Surrogate-model predictions

ML-estimated DFT-HSE06 predicts that a vanadium interstitial paired with a Fe interstitial in baddeleyite-type hafnium dioxide (remark: shallow levels aren't counted) has a trap level Et − Ev (0/+1) of 4.03 eV.